{"formula": "P63/mmc MoTe2(0001) on P21/c SrNb2O6(010)", "xc": "ML-r2SCAN+rVV10", "potential step due to the interface dipole [eV]": -0.07}
{"formula": "TiAl(101)/Ba2ZnSb2(010) interface", "xc": "ML-r2SCAN+rVV10", "potential step due to the interface dipole [eV]": 1.94}